Predictions of a model fitted to DFT for real and hypothetical materials.

Calculations on a tantalum trialuminide/cadmium telluride (110) Schottky contact with ML-r2SCAN yield an interfacial energy σ of 1.33 J/m2.

Calculations on R-3 CaPtF6(01-12) on P-6m2 GaSe(0001) with ML-r2SCAN+rVV10 with HSE06 band edges yield a valence band step from GaSe to CaPtF₆ of -3.57 eV.